Calculated results with some random noise added

CaF2 (Fm-3m), vacancy of Ca next to interstitial F
functional: approximate HSE06 hybrid DFT
remark: the host may rearrange around v_Ca–F_i(+2); the host may rearrange around v_Ca(+1); a lower state of v_Ca(+1) may be missing; the host may rearrange around F_i(+1)
pairing energy (positive if bound) for Fermi level at the host's own trapped hole's level: 0.55 eV

baddeleyite-type HfO<sub>2</sub>, pair made of a Sr substitutional on Hf and the O vacancy
functional: approximate HSE06 hybrid DFT
pairing energy (positive if bound) for Sr<sub>Hf</sub>′′ + V<sub>O</sub><sup>••</sup> -> (Sr<sub>Hf</sub>-V<sub>O</sub>)<sup>×</sup>: 1.81 eV

α-quartz SiO<sub>2</sub>, pair made of a Sn substitutional on Si and interstitial O
functional: approximate HSE06 hybrid DFT
pairing energy (positive if bound) for Sn<sub>Si</sub><sup>×</sup> + O<sub>i</sub><sup>×</sup> -> (Sn<sub>Si</sub>-O<sub>i</sub>)<sup>×</sup>: 0.21 eV

CuAu-I ordered InGaAs<sub>2</sub> (P-4m2, #115), pair made of H in an interstitial position and H in an interstitial position, modeled as an ordered alloy
functional: approximate HSE06 hybrid DFT
pairing energy (positive if bound) for neutral pair from neutral constituents: 1.35 eV

2H-WSe<sub>2</sub>, pair made of a N substitutional on Se and a Nb substitutional on W
functional: approximate HSE06 hybrid DFT
pairing energy (positive if bound) for n-type limit, E<sub>F</sub> = E<sub>c</sub>: -0.61 eV

4H-SiC (P6<sub>3</sub>mc, #186), pair made of an As substitutional on Si and the C vacancy
functional: approximate HSE06 hybrid DFT
pairing energy (positive if bound) for n-type limit, E<sub>F</sub> = E<sub>c</sub>: 2.48 eV

α-Al<sub>2</sub>O<sub>3</sub> (R-3c, #167), pair made of a C substitutional on Al and H in an interstitial position
functional: approximate HSE06 hybrid DFT
remark: C_Al–H_i(+2) may not be converged
pairing energy (positive if bound) for p-type limit, E<sub>F</sub> = E<sub>v</sub>: 0.42 eV

GaAs, pair made of a Be substitutional on Ga and a Be substitutional on Ga
functional: approximate HSE06 hybrid DFT
pairing energy (positive if bound) for neutral pair from neutral constituents: -0.31 eV